Task: estimate the ML-r2SCAN+rVV10 with HSE06 band edges result for the PtTe2/ML α-In2Se3 (octahedral In down) junction (remark: this method failed a lab check).
Answer: φ_Bn -0.41 eV

Task: estimate the ML-HSE06 hybrid DFT result for Ag2As2O7 (C2/c).
Answer: predicted E_gap 2.10 eV

Task: estimate the ML-r2SCAN, with HSE06's ε∞ result for orthorhombic TiNbV2BiO10 (Cmcm).
Answer: ε_s 46.2

Task: estimate the ML-r2SCAN meta-GGA result for monoclinic Sr2RhTaO6 (P21/c).
Answer: effective mass of electrons 0.55 mₑ

Q: What does ML-r2SCAN+rVV10 give for tetragonal NaPb2AcS4 (I4/mmm)?
A: The predicted E_gap is 1.09 eV.

Q: What does ML-r2SCAN+rVV10 with HSE06 band edges give for P-3m1 HfS2(0001) on I-42d ZnGeAs2(101)?
A: The hole barrier from the film into the substrate is -1.41 eV.

Q: What does ML-r2SCAN+U give for monoclinic MgNiLaO4 (C2/c)?
A: The K_0 is 159 GPa.

Task: estimate the ML-r2SCAN meta-GGA result for cubic Sc2RhPd (210) (Fm-3m).
Answer: surface energy γ 1.62 J m⁻²

Task: estimate the ML-r2SCAN on a learned potential's paths result for Ir vacancy (V_Ir) diffusion in cubic Ir7Mn (Im-3m) (path: the easiest).
Answer: migration barrier E_m 2.39 eV

Task: estimate the ML-r2SCAN meta-GGA result for Zr3Sc4SiPd5 (Fm-3m).
Answer: room-temperature resistivity 139 micro-ohm cm

Q: What does ML-HSEsol give for Ca2H2O (Ibam)?
A: The ε_s is 10.0.

Task: estimate the ML-r2SCAN meta-GGA result for cubic Sc3Al2GaAg4Ru2 (210) (Fm-3m).
Answer: surface energy γ 1.53 J m⁻²